Output of a DFT surrogate for real and hypothetical materials

Within ML-r2SCAN, monoclinic KAcCr2O8 in C2/m is found to have a band-gap shift per unit pressure of -4 meV/GPa.
monoclinic Zn2GaSbO6 in P21/m was studied in ML-r²SCAN+U, where its band-gap shift per unit pressure equals 36 meV/GPa.